Surrogate-model predictions

Within surrogate HSE06, tellurium on a lattice site next to cobalt in an interstitial position in diamond-cubic Ge (Fd-3m) is found to have an E_bind (Te_Ge^+2 + Co_i^+1 + 2 e⁻ → (Te_Ge–Co_i)^+1, positive if bound) of -0.12 eV.

A substitutional germanium impurity at the aluminum site next to a substitutional phosphorus impurity at the oxygen site in alpha-Al2O3 (R-3c) was studied in ML-HSE06, where its E_bind (neutral defects, positive if bound) equals 4.03 eV.

A substitutional niobium impurity at the hafnium site next to lithium in an interstitial position in monoclinic HfO2 (P2_1/c) was studied in ML-estimated HSE06, where its E_bind (Nb_Hf^+1 + Li_i^+1 → (Nb_Hf–Li_i)^+2, positive if bound) equals -0.09 eV.

Ti on Al's site next to interstitial H in wurtzite AlN (P63mc) was studied in ML-estimated HSE06, where its E_bind (Ti_Al^-1 + H_i^-1 → (Ti_Al–H_i)^-2, positive if bound) equals 0.02 eV.

A substitutional gallium impurity at the zinc site next to chlorine in an interstitial position in wurtzite ZnO (P6_3mc) was studied in ML-HSE06, where its E_bind (Fermi energy at the conduction band edge, positive if bound) equals -0.65 eV.

A substitutional boron impurity at the calcium site next to hydrogen in an interstitial position in fluorite CaF2 was studied in surrogate HSE06, where its E_bind (B_Ca^-1 + H_i^-1 → (B_Ca–H_i)^-2, positive if bound) equals 1.5 eV.

Within ML-predicted HSE06, a substitutional lanthanum impurity at the molybdenum site next to a substitutional selenium impurity at the sulfur site in 2H-MoS2 (P6_3/mmc) is found to have an E_bind (La_Mo^0 + Se_S^0 → (La_Mo–Se_S)^0, positive if bound) of 0.03 eV.

A gallium-site vacancy next to beryllium in an interstitial position in wurtzite GaN (P6_3mc) was studied in ML-estimated HSE06, where its E_bind (V_Ga^0 + Be_i^+2 → (V_Ga–Be_i)^+2, positive if bound) equals 2.1 eV.

Within ML-estimated HSE06, a substitutional scandium impurity at the zirconium site next to a substitutional tungsten impurity at the zirconium site in monoclinic ZrO2 is found to have an E_bind (Sc_Zr^-1 + W_Zr^+1 → (Sc_Zr–W_Zr)^0, positive if bound) of 0.31 eV.

Within ML-estimated HSE06, Ca on La's site next to Li on Al's site in rhombohedral LaAlO3 (R-3c) is found to have an E_bind (Ca_La^-1 + Li_Al^-2 → (Ca_La–Li_Al)^-3, positive if bound) of -0.27 eV.

A substitutional carbon impurity at the boron site next to a substitutional niobium impurity at the boron site in c-BN was studied in ML-estimated HSE06, where its E_bind (Fermi energy at the valence band edge, positive if bound) equals -1.22 eV.

Within ML-estimated HSE06, a substitutional sulfur impurity at the silicon site next to a substitutional titanium impurity at the silicon site in 4H-SiC (P6_3mc) is found to have an E_bind (S_Si^+1 + Ti_Si^0 → (S_Si–Ti_Si)^+1, positive if bound) of 0.37 eV.

A substitutional zinc impurity at the germanium site next to oxygen in an interstitial position in zincblende SiGe (F-43m) (ordered alloy structure) was studied in ML-estimated HSE06, where its E_bind (Zn_Ge^-2 + O_i^0 + 2 h⁺ → (Zn_Ge–O_i)^0, positive if bound) equals 0.26 eV.

Si on In's site next to interstitial Li in zinc-blende InP (F-43m) was studied in ML-HSE06, where its E_bind (Fermi energy at the conduction band edge, positive if bound) equals -0.4 eV.

Cl on Si's site next to interstitial C in diamond cubic Si (Fd-3m) was studied in estimated HSE06, where its E_bind (Cl_Si^0 + C_i^0 → (Cl_Si–C_i)^0, positive if bound) equals 2.83 eV.

Within estimated HSE06, a substitutional carbon impurity at the oxygen site next to a substitutional fluorine impurity at the oxygen site in hexagonal GeO2 is found to have an E_bind (C_O^0 + F_O^-1 → (C_O–F_O)^-1, positive if bound) of 2.83 eV.

A substitutional calcium impurity at the scandium site next to a substitutional selenium impurity at the oxygen site in cubic Sc2O3 (Ia-3) was studied in ML-predicted HSE06, where its E_bind (Ca_Sc^-1 + Se_O^+2 → (Ca_Sc–Se_O)^+1, positive if bound) equals 0.94 eV.

Within ML-estimated HSE06, Mg on In's site next to Se on O's site in bixbyite In2O3 (Ia-3) is found to have an E_bind (Mg_In^-1 + Se_O^+4 → (Mg_In–Se_O)^+3, positive if bound) of 2.69 eV.

Within ML-predicted HSE06, a substitutional gallium impurity at the silicon site next to interstitial oxygen in sinoite (Si2N2O) is found to have an E_bind (neutral defects, positive if bound) of 0.85 eV.

A substitutional phosphorus impurity at the oxygen site next to carbon in an interstitial position in β-Ga2O3 (C2/m) was studied in ML-estimated HSE06, where its E_bind (neutral defects, positive if bound) equals 1.72 eV.

Within ML-HSE06, a substitutional beryllium impurity at the silicon site next to copper in an interstitial position in alpha-quartz SiO2 is found to have an E_bind (Be_Si^-1 + Cu_i^+1 → (Be_Si–Cu_i)^0, positive if bound) of 2.97 eV.

A substitutional potassium impurity at the tin site next to a substitutional tellurium impurity at the oxygen site in α-SnO (P4/nmm) was studied in ML-HSE06, where its E_bind (K_Sn^-1 + Te_O^0 + 2 h⁺ → (K_Sn–Te_O)^+1, positive if bound) equals 0.86 eV.

Within surrogate HSE06, a substitutional beryllium impurity at the gallium site next to a substitutional silicon impurity at the gallium site in cubic GaP is found to have an E_bind (neutral defects, positive if bound) of 2.58 eV.

Within estimated HSE06, a substitutional calcium impurity at the gallium site next to a substitutional tungsten impurity at the gallium site in zincblende GaSb is found to have an E_bind (Ca_Ga^-1 + W_Ga^+1 → (Ca_Ga–W_Ga)^0, positive if bound) of 0.29 eV.